Please note that all values here are machine-learned estimates of the indicated method's results, not actual calculations or measurements. Some random noise has been added.

System: Si at a site normally held by Ge at the interface of Ge(111) with an overlayer of Bi (remark: an idealized interface); functional: ML-predicted r2SCAN; interface segregation energy (referenced to the dopant inside the semiconductor, negative if the best interface site attracts it): 0.1 eV.
Going by ML-predicted r2SCAN, the bulk-to-interface transfer energy (dopant energy at the best interface site minus that in the semiconductor) for Sb occupying one Si site at the interface of MgGa2 on Si(111) (remark: an idealized interface) should be about -1.0 eV.
With ML-predicted r2SCAN, the dopant segregation energy (best interface site relative to the semiconductor interior, negative if the interface is preferred) for one As atom in place of a host Si atom in the interfacial region of amorphous Al0.6Hf0.4O1.7/SiGe(001) (remark: an idealized interface; a learned potential made the glass) is about -0.58 eV.
The ML-predicted r2SCAN value of the bulk-to-interface segregation energy for the Sb_Si substitutional defect where AuAl2 (fluorite type) meets Si(001) (remark: an idealized interface) is about -1.6 eV.
This section concerns one Be atom in place of a host Si atom at the interface that Si(111) forms with Ni3Ge (remark: an idealized interface), whose interfacial dopant segregation energy in ML-predicted r2SCAN is -2.07 eV.
ML-predicted r2SCAN predicts the bulk-to-interface transfer energy (dopant energy at the best interface site minus that in the semiconductor) for interstitial Li at the interface of amorphous Al0.6Hf0.4O1.7 on SiGe(001) (remark: an idealized interface; a learned potential made the glass) to be -2.0 eV.
Based on ML-predicted r2SCAN, the segregation energy per dopant atom for one As atom in place of a host Si atom at the interface that Si(001) forms with YPd3 (relaxed from COD 1522384) (remark: an idealized interface) is estimated at -0.9 eV.
ML-predicted r2SCAN dopant segregation energy (best interface site relative to the semiconductor interior, negative if the interface is preferred) for substitutional Ge at the plane of contact between ScAs (rock salt) and Si(001) (remark: an idealized interface): -0.52 eV.
The ML-predicted r2SCAN data give the dopant segregation energy for interstitial vanadium at the interface of SiGe(001) with an overlayer of Ru (hcp) (remark: an idealized interface) as about -2.7 eV.
The value we adopt for the ML-predicted r2SCAN interface segregation energy (referenced to the dopant inside the semiconductor, negative if the best interface site attracts it) of an interface between Ti2AlN and Si(001) containing the Mn_i defect (remark: an idealized interface) is about -2.8 eV.
